Approximate values from a learned model for real and hypothetical materials (not simulated directly)

ML-DFT-r2SCAN gives non-crystalline Zn0.69Al0.21Ga0.06Mg0.04O1.135 (remark: a learned potential made the glass) a static dielectric constant of 11.0.
ML-r²SCAN+rVV10 gives the neutral Sb vacancy (V_{Sb}) in orthorhombic TbAsSb (space group Pnma) (Sb-rich growth conditions) a formation energy of 1.35 eV.
ML-DFT-r2SCAN predicts that non-crystalline Si0.75Al0.18Y0.07O1.875 (remark: a learned potential made the glass) has a formation energy of -3.00 eV/atom.
ML-DFT-r2SCAN gives trigonal Sr3Al3SbSi2O14 (space group P321) a bulk modulus of 112 GPa.
ML-HSE06 with spin–orbit coupling gives In0.875Ga0.125As/AlAs0.375P0.625 on GaAs(110) (remark: this method failed a lab check) an electron barrier from the first layer into the second of 0.49 eV.
ML-r²SCAN+rVV10 gives Fm-3m HgF2(110) on F-43m BAs(110) (remark: this method failed a lab check) a work of separation of 2.46 J/m².
ML-DFT-r2SCAN predicts that orthorhombic barium palladium oxide Ba2PdO4 (space group Cmmm) has a static dielectric constant of 16.1.
ML-DFT-r2SCAN predicts that monoclinic U2Cr10Sn2AsP7 (space group P21/m) has an estimated band gap of 0.00 eV.
ML-DFT-r2SCAN predicts that monoclinic Zn3GeTe2Pb6F30 (space group Cc) has an electron effective mass of 3.5 electron masses.
ML-DFT-r2SCAN gives a-W0.53Ni0.3As0.17 (remark: a learned potential made the glass) a density of 14.66 g/cm³.
ML-DFT-r2SCAN predicts that the (100) surface of Mg3S4 (space group Fd-3m) has an adsorption energy of OH by r2SCAN of 0.61 eV.
ML-r²SCAN+D3 predicts that amorphous Ge25Se65S10 (remark: a learned potential made the glass) has an estimated gap without tail states of 1.84 eV.
ML-DFT-r2SCAN gives the neutral Te vacancy (V_{Te}) in tetragonal thallium indium gallium telluride Tl2InGaTe4 (space group I-42m) (Te-rich growth conditions) a formation energy of 1.83 eV.
ML-DFT-r2SCAN predicts that hexagonal magnesium zirconium nitride MgZrN (space group P-6m2) has a formation energy of -1.08 eV per atom.
an ML model of a dielectric-dependent hybrid with spin–orbit coupling predicts that the junction between SrTiO3 and Y0.5La0.5ScO3 on KNbO3(001) (remark: this method failed a lab check) has a hole barrier from the first layer into the second of 0.33 eV.
ML-DFT-r2SCAN predicts that monoclinic strontium rhodium antimonide Sr2Rh2Sb (11-1) (space group C2/c) has a work function of 2.85 eV.